Note: every value here is a machine-learned estimate of the named method's result; none was calculated or measured. Some random noise has been added.

Q: What is the ML-estimated HSE06 association energy (energy released on pairing, with all species neutral) for the nearest-neighbour pair of an extra vanadium atom between lattice sites and interstitial Na in Ge? A: 1.0 eV.
For a system consisting of an extra Ag atom between lattice sites at the Si(110) face beneath a layer of V3Ge (remark: an idealized interface), the ML-estimated r2SCAN interfacial dopant segregation energy is -1.97 eV.
The value we adopt for the ML-estimated HSE06 pair binding energy (energy of the isolated neutral defects minus that of the neutral pair) of one Zn atom in place of a host Si atom as a nearest neighbour of a single Sb atom replacing Si in SiGe, ordered as zinc blende (the real alloy is random) is 1.13 eV.
When the NiAl(110)/MoSi2(001) (molybdenum disilicide structure) boundary decorated with 11.4 atoms/nm² of N (remark: not checked against measurements) is treated with ML-estimated r2SCAN, the work of separation is 2.6 J/m2.
The short answer is that the ML-estimated HSE06 total neutral-cluster binding energy for the CIn2V cluster in silicon is 3.8 eV.
Our ML-estimated HSE06 estimate of the neutral-pair binding energy for the Zr_i defect adjacent to Te at a site normally held by C in 4H-SiC is about 0.0 eV.
ML-estimated r2SCAN puts the segregation energy per atom (most stable interface position minus a position inside the semiconductor) for Na at an interstitial site placed at the amorphous HfO2-on-Si3Ge(001) interface (remark: an idealized interface; a learned potential made the glass) at -3.62 eV.
With ML-estimated HSE06, the binding energy (energy released when two neutral defects form a neutral pair) for one Te atom in place of a host O atom paired with an empty Mg lattice site at nearest-neighbour distance in MgO is 1.89 eV.
The ML-estimated HSE06 pair binding energy (energy of the isolated neutral defects minus that of the neutral pair) for the nearest-neighbour pair of one Ca atom in place of a host Hf atom and Zr at an interstitial site in HfZrO4 is about 6.47 eV.
For a pair of adjacent defects in rhombohedral LaAlO3 comprising Na occupying one La site and Ba occupying one La site (remark: all defects neutral), the pairwise binding energy expected from ML-estimated HSE06 is -0.47 eV.
Checked the ML-estimated HSE06 pair binding energy (energy of the isolated neutral defects minus that of the neutral pair) for the nearest-neighbour pair of one Te atom in place of a host Se atom and a single C atom replacing Se in bulk 2H-WSe2 and got about 0.04 eV.
Turning to the Ga(010)/TaB(111) (CrB structure) interface after the addition of 5.5e14 atoms/cm² of C (remark: not checked against measurements), the ML-estimated r2SCAN relaxed work of separation amounts to 1.56 J/m².
The ML-estimated r2SCAN number for the solute segregation energy (energy with the dopant at its preferred interface site less that with it in the semiconductor) of one Cr atom in an interstitial position at the plane of contact between Pt7Cu and Si(110) (remark: an idealized interface) is -1.78 eV.
Method: ML-estimated r2SCAN; property: segregation energy (final minus initial energy as the dopant leaves the semiconductor interior for the best interface site); structure: Si occupying one Ge site where Sc meets Ge(111) (remark: an idealized interface); value: 0.0 eV.
Note that the ML-estimated HSE06 complex binding energy (sum of the two neutral formation energies minus that of the neutral pair) for the Ag interstitial with a single Sc interstitial as its nearest neighbour in bixbyite Y2O3 is about 0.9 eV.
